## Ba4ZrAs4 (No. 14)
ML-r2SCAN meta-GGA results
ε_elec from r2SCAN: 7.67

## Ca2Y2MgTi3O12 (P1)
ML-r2SCAN meta-GGA results
ε_elec from r2SCAN: 5.04